ML-r2SCAN+rVV10 with HSE06 band edges gives cubic LaMg(110) on an orthorhombic Ca3GeO(121) substrate (remark: this method failed a lab check) a Schottky barrier to the conduction band of 0.6 eV.

ML-r2SCAN+rVV10 with HSE06 band edges predicts that tetragonal YB4(100) on a rhombohedral Bi2Se3(0001) substrate (remark: this method failed a lab check) has a Schottky barrier to the conduction band of -0.5 eV.

ML-r2SCAN+rVV10 with HSE06 band edges gives β-Co(111) on a tetragonal CaHCl(001) substrate (remark: this method failed a lab check) a Schottky barrier to the conduction band of 1.9 eV.

ML-r2SCAN+rVV10 with HSE06 band edges gives Pm-3m MgAg(100) on P-421m BaTe3(100) (remark: this method failed a lab check) a Schottky barrier to the conduction band of 0.7 eV.

ML-r2SCAN+rVV10 with HSE06 band edges predicts that orthorhombic V3B4(001) on a cubic Ge(110) substrate (remark: this method failed a lab check) has a Schottky barrier to the conduction band of 0.7 eV.

ML-r2SCAN+rVV10 with HSE06 band edges gives orthorhombic TiSi(001) on a tetragonal Bi2O2Te(112) substrate (remark: this method failed a lab check) a Schottky barrier to the conduction band of -0.5 eV.

ML-r2SCAN+rVV10 with HSE06 band edges gives orthorhombic CoGe2(110) on a hexagonal BaNiO3(11-20) substrate (remark: this method failed a lab check) a Schottky barrier to the conduction band of 0.4 eV.

ML-r2SCAN+rVV10 with HSE06 band edges predicts that cubic V3Sb(100) on an orthorhombic LiC(101) substrate (remark: this method failed a lab check) has a Schottky barrier to the conduction band of 0.8 eV.